Ru₂B₃/GaN (0001) interface / ML-r²SCAN with HSE06 band edges (remark: this method failed a lab check) / electron barrier 1.32 eV
MgAu/AlN (0001) interface / ML-r²SCAN with HSE06 band edges (remark: this method failed a lab check) / electron barrier 2.44 eV
Nb₃Ir/AlGaN₂ (101̄0) interface / ML-r²SCAN with HSE06 band edges (remark: this method failed a lab check) / electron barrier 1.73 eV
YGa on Ge(110) / ML-r²SCAN with HSE06 band edges (remark: this method failed a lab check) / electron barrier 0.52 eV
AuPb₃/4H-SiC (0001) interface / ML-r²SCAN with HSE06 band edges (remark: this method failed a lab check) / electron barrier 1.41 eV
PdSn₄/GaSb (100) interface / ML-r²SCAN with HSE06 band edges (remark: this method failed a lab check) / electron barrier 0.40 eV
RhGa/diamond (100) interface / ML-r²SCAN with HSE06 band edges (remark: this method failed a lab check) / electron barrier 4.59 eV
Hf/4H-SiC (0001̄) interface / ML-r²SCAN with HSE06 band edges (remark: this method failed a lab check) / electron barrier 0.74 eV
PdGe on GaP(001) / ML-r²SCAN with HSE06 band edges (remark: this method failed a lab check) / electron barrier 1.33 eV
V₃Pt/Ga₂AsSb (001) interface / ML-r²SCAN with HSE06 band edges (remark: this method failed a lab check) / electron barrier 0.20 eV
ZrCu₅/AlN (0001) interface / ML-r²SCAN with HSE06 band edges (remark: this method failed a lab check) / electron barrier 2.75 eV
LuSi/BP (001) interface / ML-r²SCAN with HSE06 band edges (remark: this method failed a lab check) / electron barrier 0.90 eV
Zr₃Cu₄Si₂/AlGaN₂ (101̄0) interface / ML-r²SCAN with HSE06 band edges (remark: this method failed a lab check) / electron barrier 1.60 eV
Mo₅Si₃/InGaP₂ (110) interface / ML-r²SCAN with HSE06 band edges (remark: this method failed a lab check) / electron barrier 0.76 eV
YCu5 on GaAs(110) / ML-r²SCAN with HSE06 band edges (remark: this method failed a lab check) / electron barrier 0.48 eV